Machine-learning estimates, not calculations

formula; method; remark; work of separation [J/m²]
interface between Al3Sc (111) and ZnF2 (100) (rutile type); ML-predicted r2SCAN+rVV10; this method has passed no lab check, and failed one on pairs that react; 1.17
film of orthorhombic Y3Ge5 (010) on rhombohedral CaCN2 (01-12); ML-predicted r2SCAN+rVV10; this method failed a lab check: work of separation; 0.77
film of face-centered cubic Ag (111) on cubic NiAl (110); ML-predicted r2SCAN+rVV10; -; 2.37
film of perovskite NdScO3 (100) on orthorhombic BiInO3 (100); ML-predicted r2SCAN+rVV10; -; 2.57
film of anti-ThCr2Si2-type Gd2BiO2 (001) on stannite Cu2CdGeTe4 (103); ML-predicted r2SCAN+rVV10; this method failed a lab check: work of separation; 2.21
film of cubic LaSn3 (100) on orthorhombic CrB (111); ML-predicted r2SCAN+rVV10; -; 2.37
interface between Ti (0001) and Si3N4 (10−10) (β-silicon nitride structure); ML-predicted r2SCAN+rVV10; this method failed its lab check; 3.96
film of cubic YPt3 (111) on monoclinic CaGa4O7 (110); ML-predicted r2SCAN+rVV10; this method failed a lab check: work of separation; 2.03
film of hexagonal WSe2 (0001) on rhombohedral InF3 (11-20); ML-predicted r2SCAN+rVV10; -; 0.32
film of cubic TbHg (100) on cubic AgBr (100); ML-predicted r2SCAN+rVV10; this method failed a lab check: work of separation; 2.17
film of tetragonal BaNb4O6 (001) on tetragonal Ba4Sb2O (001); ML-predicted r2SCAN+rVV10; this method failed a lab check: work of separation; 0.92
film of antiperovskite Ti3AlC (100) on hexagonal Tb (0001); ML-predicted r2SCAN+rVV10; -; 2.77
film of Cu3Au-type PaIr3 (100) on D8m V5Si3 (100); ML-predicted r2SCAN+rVV10; -; 5.57
I-42d CdGeAs2(101) on F-43m InP(110); ML-predicted r2SCAN+rVV10; -; 0.78
film of CrB-type TaB (010) on tetragonal NiF2 (100); ML-predicted r2SCAN+rVV10; this method failed a lab check: work of separation; 1.74
Fm-3m Au(111) on Fm-3m CaSe(100); ML-predicted r2SCAN+rVV10; this method failed a lab check: work of separation; 0.82
film of pyrite-type PtAs2 (110) on chalcopyrite MgGeP2 (001); ML-predicted r2SCAN+rVV10; -; 1.83
film of monoclinic Pd7Se2 (10-1) on orthorhombic perovskite SrRuO3 (010); ML-predicted r2SCAN+rVV10; -; 1.97
film of L12 Ni3Si (100) on bcc Cr (100); ML-predicted r2SCAN+rVV10; -; 4.21
film of fcc Rh (111) on cubic YP (100); ML-predicted r2SCAN+rVV10; -; 2.94
C2/m MnPS3(001) on Pnma TcP3(100); ML-predicted r2SCAN+rVV10; -; 0.34
film of tetragonal YB4 (110) on cubic SrMg (111); ML-predicted r2SCAN+rVV10; -; 2.7
Cmcm ScGe2(010) on Pnnm PtGe2(010); ML-predicted r2SCAN+rVV10; -; 2.33
Fm-3m BaSe(100) on R-3m LaCuO2(11-20); ML-predicted r2SCAN+rVV10; -; 0.57
interface between Y (0001) and HfO2 (111) (baddeleyite structure); ML-predicted r2SCAN+rVV10; this method failed a lab check: a work of adhesion's change between two substrates; 1.96
film of tetragonal Ti5Se4 (110) on tetragonal Ti2N (111); ML-predicted r2SCAN+rVV10; -; 2.06
Pm-3m Ni3Si(111) on P63mc KSnAs(10-10); ML-predicted r2SCAN+rVV10; this method failed a lab check: work of separation; 1.39
film of tetragonal Ti2N (110) on orthorhombic Mo2C (101); ML-predicted r2SCAN+rVV10; -; 6.03
I4/mmm Pt2Si(100) on P-4m2 Si3Ge(210) [diamond structure (310)]; ML-predicted r2SCAN+rVV10; this method failed a lab check: work of separation; 2.54
film of hexagonal Sr (0001) on cubic InP (111)B; ML-predicted r2SCAN+rVV10; this method failed a lab check: work of separation; 2.21
film of cubic VN (100) on zinc-blende BeTe (110); ML-predicted r2SCAN+rVV10; this method failed a lab check: work of separation; 0.44
film of cubic RuAl (100) on α-MoGe2 (001); ML-predicted r2SCAN+rVV10; -; 5.5